Estimated by a model fitted to DFT

Pnnm CuSe2(101) on F-43m CuI(100) by ML-predicted r2SCAN+rVV10 (remark: this method failed a lab check: work of separation) -> work of interfacial separation 0.51 J m⁻²
P-4m2 InGaSb2(100) [zincblende (110)] on Pnma GdGaO3(001) by ML-predicted r2SCAN+rVV10 -> work of interfacial separation 0.7 J m⁻²
Pt2Ge3(001) [Pnma] on a TaNi3(001) [Pmmn] substrate by ML-predicted r2SCAN+rVV10 -> work of interfacial separation 3.36 J m⁻²
KDyS2(10-14) [R-3m] on a PtAs2(110) [Pa-3] substrate by ML-predicted r2SCAN+rVV10 -> work of interfacial separation 0.73 J m⁻²
SrNb4O6(001) [P4/mmm] on an AlB2(10-12) [P6/mmm] substrate by ML-predicted r2SCAN+rVV10 -> work of interfacial separation 1.98 J m⁻²
CuAu(101) bonded to CaF2(110) by ML-predicted r2SCAN+rVV10 (remark: this method failed a lab check: a work of adhesion's change between two substrates) -> work of separation (WoS) 0.52 J m⁻²
ZrSiSe(001) [P4/nmm] on a NdS(100) [Fm-3m] substrate by ML-predicted r2SCAN+rVV10 -> work of interfacial separation 0.76 J m⁻²
RuAl(110) bonded to V-terminated V2AlC(0001) by ML-predicted r2SCAN+rVV10 (remark: this method has passed no lab check, and failed one on pairs that react) -> work of separation (WoS) 5.22 J m⁻²
HfPdSn(110) [F-43m] on a CaCN2(01-12) [R-3m] substrate by ML-predicted r2SCAN+rVV10 -> work of interfacial separation 1.31 J m⁻²
Cu3Sn(100) [Pmmn] on a SrNbO3(010) [Pnma] substrate by ML-predicted r2SCAN+rVV10 -> work of interfacial separation 1.33 J m⁻²
Hf(0001) bonded to ZnF2(100) by ML-predicted r2SCAN+rVV10 (remark: this method has passed no lab check, and failed one on pairs that react) -> work of separation (WoS) 2.91 J m⁻²
TaSi2(0001) [P6_422] on a CdAs2(100) [I4_122] substrate by ML-predicted r2SCAN+rVV10 (remark: this method failed a lab check: work of separation) -> work of interfacial separation 1.56 J m⁻²
P21/c Co2Al9(001) on Pm-3m LiTl(110) by ML-predicted r2SCAN+rVV10 -> work of interfacial separation 1.68 J m⁻²
Ge(100) [Fd-3m] on a ZnSe(100) [F-43m] substrate by ML-predicted r2SCAN+rVV10 -> work of interfacial separation 1.24 J m⁻²
BaMoO3(100) [Pm-3m] on a TaRu(101) [P4/mmm] substrate by ML-predicted r2SCAN+rVV10 -> work of interfacial separation 3.13 J m⁻²
Fd-3m HfMo2(100) on I4/mmm Y2BiO2(001) by ML-predicted r2SCAN+rVV10 -> work of interfacial separation 3.47 J m⁻²
I41/amd Sn(100) on P4/mmm CuAu(101) by ML-predicted r2SCAN+rVV10 -> work of interfacial separation 1.75 J m⁻²
Pd3Te2(110) [Cmcm] on a ZnO(10-10) [P6_3mc] substrate by ML-predicted r2SCAN+rVV10 (remark: this method failed a lab check: work of separation) -> work of interfacial separation 1 J m⁻²